Surrogate-model predictions

formula & method & remark & work of separation [J m-2] \\
\hline
Pnma MoGe₂(100) on I4/mcm Mo₂B(101) & surrogate r2SCAN+rVV10 & - & 3.9 \\
Pm-3m TiIr3(110) on Pm-3n Nb3Au(110) & surrogate r2SCAN+rVV10 & - & 6.5 \\
Fm-3m TaN(100) on Im-3m Cr(110) & surrogate r2SCAN+rVV10 & - & 3 \\
Immm K₂PtS₂(001) on Fd-3m Ca₂Ta₂O₇(110) & surrogate r2SCAN+rVV10 & - & 0.5 \\
La(111) in contact with Ti-terminated Ti₂GaC(0001) (211 MAX type) & surrogate r2SCAN+rVV10 & this method has passed no lab check, and failed one on pairs that react & 2.8 \\
Fm-3m NiSi₂(110) on Fm-3m Rh₂P(100) & surrogate r2SCAN+rVV10 & - & 4.4 \\
P-3m1 La₂O₂S(01-11) on Fddd RuGa₂(111) & surrogate r2SCAN+rVV10 & - & 0.9 \\
Pm-3m YAg(111) on R-3m SrCN₂(11-20) & surrogate r2SCAN+rVV10 & this method failed a lab check: work of separation & 1.1 \\
Fm-3m Pt(111) on R-3m KLaTe₂(10-14) & surrogate r2SCAN+rVV10 & this method failed a lab check: work of separation & 1.6 \\
P6/mmm YB₂(10-11) on Cmcm HfTe₅(010) & surrogate r2SCAN+rVV10 & - & 1 \\
Ag(111) in contact with NiSi₂(110) (fluorite type) & surrogate r2SCAN+rVV10 & this method has passed no lab check, and failed one on pairs that react & 2.1 \\
Pm-3m YPt₃(110) on Fm-3m GeTe(100) & surrogate r2SCAN+rVV10 & this method failed a lab check: work of separation & 2.6 \\
Cmcm YGe₃(010) on P4/nmm BaHBr(001) & surrogate r2SCAN+rVV10 & this method failed a lab check: work of separation & 0.3 \\
C2/m As₂Te₃(001) on I4₁/a BaWO₄(112) & surrogate r2SCAN+rVV10 & - & 0.3 \\
P-62m Pd₂Si(0001) on R-3m CsICl₂(01-12) & surrogate r2SCAN+rVV10 & this method failed a lab check: work of separation & 0.5 \\
P6₃/mmc Ti₂GaC(0001) on C2/c Ta₂O₅(110) & surrogate r2SCAN+rVV10 & this method failed a lab check: work of separation & 2.9 \\